ML-DFT (r2SCAN) predicts that Rh6Bi8Sn3TiMg in P-4m2, No. 115 has a predicted bandgap of 0.00 eV. ML-hybrid DFT (HSE06) predicts that MnMgLi3N3 in R-3, No. 148 has a high-frequency dielectric constant of 5.67.